formula, symmetry, functional, effective mass of the hole polaron [m_e]
LaDy3S6, No. 11, ML-DFT-r2SCAN, 1.05
Li4Sr3Ge2N6, No. 12, ML-DFT-r2SCAN, 2.51
Sc2TeO2, No. 71, ML-r2SCAN+rVV10 and r2SCAN, 0.46
LaOSe, No. 64, ML-DFT-r2SCAN, 0.90